Calculated results with some random noise added

According to approximate HSE06, aluminum on the hafnium site in monoclinic HfO2 (remark: the host may rearrange around Al_Hf(+1)) has an energy of the +1/0 transition below the conduction band bottom of 4.74 eV. At the approximate HSE06 level, a complex of a Mg atom occupying a Hf site and a Ta_Hf substitution in HfZrO4 (Pc) (an ordered alloy) (remark: the host may rearrange around Mg_Hf–Ta_Hf(+2); the host may rearrange around Mg_Hf–Ta_Hf(+1)) shows a CBM-referenced depth of ε(+2/+1) of 3.89 eV. According to approximate HSE06, carbon on the silicon site in α-quartz SiO2 has a distance of the +1/0 level below the conduction band of 6.76 eV.